ML-r2SCAN+rVV10 predicts that amorphous Si90Cu10 oxynitride with 44% N (remark: a learned potential made the glass) has a density ρ of 2.85 g/cm3.